These notes report only estimates from a machine-learned model of what the named methods would give, not calculations or measurements. Some random noise has been added.

ML-predicted r2SCAN puts the relaxed separation work for Ag(111) bonded to RuO<sub>2</sub>(101) with 11.3 atoms of Cl per square nanometre in between (remark: not checked against measurements) at about 0.6 J m-2.
ML-predicted HSE06 puts the E_bind (neutral defects, energy cost of separating the pair) for As on O's site next to Cr on Ti's site in rutile TiO2 (P42/mnm) at 0.7 eV.
The value we adopt for the ML-predicted HSE06 E_bind for neutral pair from neutral constituents (isolated defects minus complex) of the O-Cd pair (OGe–CdGe) in Ge (germanium) is 2.5 eV.
Density functional theory with ML-predicted r2SCAN puts the work of adhesion (energy per area to part the interface into relaxed surfaces, leaving the impurity where the energy is lower) for a film of Cd(0001) on NiGe(111) with 0.91 ML of S at the interface (remark: not checked against measurements) at about 0.7 J m-2.
As for SrF<sub>2</sub>(110) coated with Pt(111), with F at 0.36 monolayer coverage at the boundary (remark: not checked against measurements), the work of adhesion (energy per area to part the interface into relaxed surfaces, leaving the impurity where the energy is lower) with ML-predicted r2SCAN comes out at 0.6 J m-2.
The work of adhesion (energy per area to part the interface into relaxed surfaces, leaving the impurity where the energy is lower) obtained with ML-predicted r2SCAN for AlF<sub>3</sub>(01-12) covered first with an amount of B equivalent to 1/2 ML and then with Au(001) (remark: not checked against measurements) is about 0.01 J m-2.
